Machine-learning estimates for possibly hypothetical materials:

a-B₂O₃-WO₃ (36.1 mol% B₂O₃, balance WO₃) by ML-r2SCAN+rVV10 (remark: a learned potential made the glass) -> energy of formation from the elements -2.3 eV/atom
a-Te₆₉S₁₆Si₁₅ by ML-r2SCAN+rVV10 (remark: a learned potential made the glass) -> mass density 4.7 g/cm^3
WSCl in F4̄3m, cubic by ML-DFT (r2SCAN) -> E_f -0.8 eV/atom
andalusite (Al₂SiO₅), Cl interstitial (Clᵢ) by an ML model of the study of a defect (r2SCAN, against HSE06's band edges) (remark: further charges may be stable) -> E_form (mid-gap Fermi level, growth conditions favoring the defect) 2.3 eV